Cu2As on CdTe(001); ML-r2SCAN with HSE06 band edges (remark: this method failed a lab check); electron barrier 0.44 eV
NaNbO3/Ba0.5Pb0.5Zr0.5Sn0.5O3 heterojunction (substrate: YAlO3(001)); an ML model of a dielectric-dependent hybrid + spin-orbit coupling (remark: this method failed a lab check); hole barrier from the first layer into the second -0.66 eV
non-crystalline Y0.74Ge0.26O0.652N0.652; ML-r2SCAN+rVV10 (remark: a learned potential made the glass); density 5.10 g/cm³
a-HfO2 covered by Ta3Ca; ML-DFT-r2SCAN (remark: a learned potential made the glass); unrelaxed work of separation 2.67 J/m²
HfBeB4 [C2/m]; ML-DFT-r2SCAN; shear modulus 182 GPa
non-crystalline 56.5Al2O3–38.7GeO2–4.8Sc2O3 (mol%); an ML model of a learned potential; density 3.27 g/cm³
Bi3Li9Hg3SnS13 [R3], temperature: 300; ML-DFT-r2SCAN; mean lattice thermal conductivity with one isotope of each element at 300 K by the Boltzmann equation in r2SCAN 0.65 W/(m K)
Ba0.5Sr0.5Zr0.25Sn0.75O3/Ba0.5Pb0.5SnO3 heterojunction (substrate: CaTiO3(001)); an ML model of a dielectric-dependent hybrid + spin-orbit coupling (remark: this method failed a lab check); electron barrier from the first layer into the second -1.55 eV
non-crystalline Ge11Sb15Si63Te11; ML-r2SCAN+rVV10 (remark: a learned potential made the glass); Young's modulus 66 GPa
non-crystalline 61.3Al2O3–29SiO2–9.7TiO2 (mol%); an ML model of a learned potential; density 2.83 g/cm³
CsLi2Ge3Te6As3 [P21]; ML-DFT-r2SCAN; electronic permittivity by r2SCAN 9.0
non-crystalline Si0.7Al0.3O1.126N0.483; ML-DFT-r2SCAN (remark: a learned potential made the glass); predicted gap with tail states 3.77 eV
Y3ScIn4Te8 [Cc]; ML-DFT-r2SCAN; formation energy -1.10 eV per atom
non-crystalline 80.4SiO2–11.7Al2O3–7.8SrO (mol%); ML-DFT-r2SCAN (remark: a learned potential made the glass); formation energy -2.99 eV/atom
Ga2AsP (001)/PdAs2 interface; ML-DFT-r2SCAN; interface energy 1.00 J/m²
Ti5GeSi2 [Cmcm]; ML-DFT-r2SCAN; mean linear thermal expansion at 300 K 8.2 ppm/K
BaNaLaSb6O13 [P-1]; ML-DFT-HSE06; electronic permittivity 4.05
V (110)/Nb2O5 (110) interface; ML-r2SCAN+rVV10 with HSE06 band edges; electron barrier 0.21 eV
Cs2Ca4Pa2Bi2O7 [R-3m], Zr on Pa's site, in the growth that favours it most; ML-r2SCAN with HSE06 band edges (remark: further charges may be stable); formation energy with Fermi level in mid gap 0.24 eV
lanthanum(III) molybdate [C2/c]; ML-DFT-HSE06; formation energy -2.55 eV per atom
Zr5Ta2Mn3 [Pmmm]; ML-DFT-r2SCAN; formation energy 0.03 eV per atom
non-crystalline Ge12As7Sb70Se11; ML-DFT-HSE06 (remark: a learned potential made the glass); predicted gap without tail states 1.24 eV
NaC3H10P2O7N·H2O [P-1]; ML-r2SCAN+rVV10; hole mass 13.3 m_e
CsCO2F [P21/m], at T = 300 K; ML-DFT-r2SCAN; isotopically pure lattice thermal conductivity 0.66 W/(m K)
InGaAs (6.25% In)/In0.375Al0.625As0.375P0.625 heterojunction (substrate: GaAs(110)); ML-HSE06 + spin-orbit coupling (remark: this method failed a lab check); hole barrier from the first layer into the second 0.59 eV
Rh (111)/Y2SiO5 (−111) interface; ML-r2SCAN+rVV10 (remark: this method failed a lab check); work of separation 1.30 J/m²
single-layer ZrS2 on an In (001) electrode; ML-r2SCAN+rVV10 with HSE06 band edges (remark: this method failed a lab check); electron barrier 0.31 eV
non-crystalline Mg0.8Al0.2O0.746N0.236; ML-r2SCAN with HSE06's shift (remark: a learned potential made the glass; this method failed a lab check); predicted Tauc gap 3.30 eV
single-layer PbI2 on a ZrSiTe electrode; ML-r2SCAN+rVV10; unrelaxed work of separation 0.19 J/m²
amorphous Mg70La19B11; ML-DFT-r2SCAN (remark: a learned potential made the glass); formation energy 0.05 eV/atom
film of tetragonal InGaAs2 (001) [zincblende (100)] on rhombohedral ZnPtF6 (01-12); ML-r2SCAN+rVV10 with HSE06 band edges; valence offset (film less substrate) 3.55 eV
rhombohedral Bi (01-12) on a cubic SiC2N4 (110) substrate, fit 3; ML-r2SCAN+rVV10 with HSE06 band edges (remark: this method failed a lab check); electron barrier 3.00 eV